| formula | symmetry | case | method | remark | result |
|---|---|---|---|---|---|
| junction between GaSb and InxAl1−xSb (x = 0.125), strained to GaSb (001) | - | - | ML-HSE06+SOC | this method failed a lab check | E_v(GaSb) - E_v(In0.125Al0.875Sb) 0.3 eV |
| Hf(AsO4)F | C2/m | - | ML-HSEsol | - | predicted band-gap energy 6.7 eV |
| La5PtTe4 | R-3 | - | ML-r2SCAN+rVV10 | - | plasma frequency 1.7 eV |
| NbPd3 (112) [I4/mmm] contact to NbS2 (0001) [R3m] | - | - | ML-r2SCAN+rVV10 with HSE06 band edges | this method failed a lab check | E_c − E_F at the interface 0.4 eV |
| amorphous Sb14Te71S15 | - | - | ML-r2SCAN with HSE06's shift | a learned potential made the glass; this method failed a lab check | predicted optical band gap (Tauc) 0.6 eV |
| NaPd3Rh5 | P4/nmm | - | ML-DFT (r2SCAN) | - | G 68 GPa |
| CdIn2SnP4 | I-4 | - | ML-DFT (r2SCAN) | - | predicted band-gap energy 0.8 eV |
| film of RhGa on 6H-SiC (000-1) | - | - | ML-r2SCAN with HSE06 band edges | this method failed a lab check | E_c − E_F at the interface 1.3 eV |
| fcc Pd | - | dilute limit of Ni doping | ML-DFT (r2SCAN) | - | heat of solution with respect to the pure elemental solute 0.0 eV |
| WCrAs2 | P-3c1 | - | ML-DFT (r2SCAN) | - | incompressibility 132 GPa |
| MgCu4S5 | R3m | neutral S vacancy, at the S-rich extreme | ML-r2SCAN+rVV10 | - | defect formation enthalpy ΔH_f 0.9 eV |
| ordered Ga0.75Al0.25P | P-43m | one aluminum and one gallium atom with their lattice sites swapped, charge: 0 | ML-DFT (r2SCAN) | - | swap energy ΔE_swap for two nearby atoms 0.0 eV |
| melt-quenched amorphous Si0.59Al0.32Y0.09O1.175N0.413 | - | - | an ML model of a learned potential | - | density ρ 2.9 g cm⁻³ |
| TlNaZrS3 | Cmcm | - | ML-r2SCAN+rVV10 | - | hole eff. mass 0.6 mₑ |
| B2Te3 | Cc | interstitial B | ML-hybrid DFT (HSE06) | further charges may be stable | transition level ε(+1/0) measured from the VBM 0.6 eV |
| film of HfSn on CdSe (000-1) | - | - | ML-r2SCAN with HSE06 band edges | this method failed a lab check | E_c − E_F at the interface 0.0 eV |